Please note that all values here are machine-learned estimates of the indicated method's results, not actual calculations or measurements. Some random noise has been added.

Note that the ML-r²SCAN relaxed work of adhesion for the silver(111)/rutile-type germanium dioxide (101) interface with 3.2 atoms of hydrogen per square nanometre (remark: not checked against measurements) is about 0.5 J m-2.
This section concerns platinum(001) in contact with zinc oxide (101̄0) across an interface containing fluorine at an areal density of 9.5 nm^-2 (remark: not checked against measurements), whose relaxed work of separation in ML-r²SCAN is 0.7 J m-2.
With exchange and correlation described by ML-r2SCAN+rVV10, the relaxed work of adhesion for Al₃Sc(111) bonded to Al-terminated vanadium aluminum carbide (0001) with silicon at a coverage of 1/2 ML in between (remark: this method has passed no lab check, and failed one on pairs that react) is 1.9 J m-2.
For an interface holding an amount of fluorine equivalent to 1 ML between tungsten(110) and S-terminated Ti₂SC(0001) (remark: this method has passed no lab check, and failed one on pairs that react), we find the ML-r2SCAN+rVV10 work of separation to be about 0.3 J m-2.
For the interface between bismuth(0001) and dititanium nitride (101) containing 1.57 ML of boron (remark: this method has passed no lab check, and failed one on pairs that react), the relaxed adhesion energy (work per area to split the interface, minimized over which surface keeps the impurity) at the ML-r2SCAN+rVV10 level of theory is 1.2 J m-2.
The relaxed separation work obtained with ML-r2SCAN+rVV10 for the interface between CuZn(110) and dinickel boride (101) containing nitrogen at 0.62 monolayer coverage (remark: this method has passed no lab check, and failed one on pairs that react) is about 1.7 J m-2.
Checked the ML-r2SCAN+rVV10 relaxed film-substrate work of separation for a layer of chromium(110) on a substrate of titanium monoboride (210) with an amount of sulfur equivalent to 1/4 ML sandwiched between them (remark: this method has passed no lab check, and failed one on pairs that react) and got 2.7 J m-2.
In the case of the interface between niobium(110) and hafnium nitride (110) containing zirconium at 0.45 monolayer coverage (remark: this method has passed no lab check, and failed one on pairs that react), the relaxed work of separation (impurity left on the energetically preferred surface) from ML-r2SCAN+rVV10 is 3.3 J m-2.
Note that the ML-r2SCAN+rVV10 relaxed separation energy per unit area for palladium(001) deposited over chromium impurities at 1.1e15 cm⁻² on TaN-terminated tungsten carbide-type tantalum nitride (101̄1) (remark: this method has passed no lab check, and failed one on pairs that react) is about 4.5 J m-2.
Going by ML-r2SCAN+rVV10, the relaxed separation work (lower of the values for leaving the impurity on the film or on the substrate) for silver(111) bonded to Si-terminated trivanadium silicide (111) with carbon at a coverage of 0.81 ML in between (remark: this method has passed no lab check, and failed one on pairs that react) should be 1.4 J m-2.
